Estimates for ideal, clean interfaces

I4/mcm CoSn2(110) on Pm-3m VIr3(111) was studied in ML-estimated r²SCAN+rVV10, where its work of separation equals 3.33 J m⁻².